Machine-learning estimates, not calculations

[estimated r2SCAN+rVV10] cubic TaN(100)/TiO2(110) (P42/mnm) junction (remark: this method failed a lab check: work of separation): work of separation = 1.92 J/m²
[estimated r2SCAN+rVV10] rhombohedral Sb2Te3(0001)/cubic CdF2(110) junction: work of separation = 0.39 J/m²
[estimated r2SCAN+rVV10] cubic ScPt3(110)/tetragonal Zr5Te4(100) junction: work of separation = 3.01 J/m²
[estimated r2SCAN+rVV10] Chevrel-phase Mo3Te4(10-11)/tetragonal Fe2B(001) junction: work of separation = 1.86 J/m²